Pd3ScBi [R-3m] was studied in ML-r²SCAN, where its formation energy equals -0.6 eV per atom.
Hg3S2I2 [I213] was studied in ML-r²SCAN and r²SCAN+rVV10, where its optical permittivity ε_opt equals 5.9.